# Values estimated by a neural network for materials that may not exist (not first-principles results)

Within ML-r2SCAN+rVV10, germanium-tellurium-sulfur glass (45 at.% Ge, 15 at.% Te and 40 at.% S) (remark: a learned potential made the glass) is found to have a Young's modulus E of 27.9 GPa.
Hf$_{15.3}$Zr$_{15}$Sr$_{4.5}$O$_{65.2}$ glass was studied in ML-r2SCAN+rVV10 (remark: a learned potential made the glass), where its Young's modulus E equals 126 GPa.